According to ML-r2SCAN+rVV10, the (011̄2) facet of Co₂Sn₃Te₅Se in P3̄m1 has a work function φ of 4.72 eV.